Surrogate-model predictions

## 4H-silicon carbide, P_Si-Te_C associate
ML-HSE06 results
binding energy for (P_Si–Te_C)^- formed from P_Si^+ + Te_C^0 + 2 e⁻ (energy released on pairing): 0.91 eV

## monoclinic hafnium oxide (P21/c), Ag_Hf-V_Hf associate
ML-predicted HSE06 results
binding energy for (Ag_Hf–V_Hf)^4- formed from Ag_Hf^3- + V_Hf^- (energy released on pairing): 0.52 eV